{"formula": "monoclinic Na7Pu4InSb4S16", "sg": "No. 11", "xc": "ML-r2SCAN+rVV10 shifted to the HSE06 gap", "estimated absorption edge offset above Eg [eV]": 0.096}
{"formula": "triclinic Zr2Mo7O14", "sg": "No. 1", "xc": "ML-r2SCAN+rVV10 shifted to the HSE06 gap", "estimated absorption edge offset above Eg [eV]": 0.095}
{"formula": "triclinic PuHS6", "sg": "No. 2", "xc": "ML-r2SCAN+rVV10 shifted to the HSE06 gap", "estimated absorption edge offset above Eg [eV]": 0.101}
{"formula": "monoclinic PdFCl", "sg": "No. 14", "xc": "ML-r2SCAN+rVV10 shifted to the HSE06 gap", "estimated absorption edge offset above Eg [eV]": 0.181}
{"formula": "tetragonal Cr2Ge3", "sg": "No. 116", "xc": "ML-r2SCAN shifted to the HSE06 gap", "estimated absorption edge offset above Eg [eV]": 0.200}
{"formula": "rhombohedral Ba6NaZrTcN8", "sg": "No. 148", "xc": "ML-r2SCAN shifted to the HSE06 gap", "estimated absorption edge offset above Eg [eV]": 0.118}
{"formula": "Bi4CuO6", "sg": "R-3c", "xc": "ML-r2SCAN+U shifted to the HSE06 gap", "estimated absorption edge offset above Eg [eV]": 0.134}
{"formula": "monoclinic Nd4Al2O9", "xc": "ML-r2SCAN shifted to the HSE06 gap", "remark": "4f levels left out", "estimated absorption edge offset above Eg [eV]": 0.207}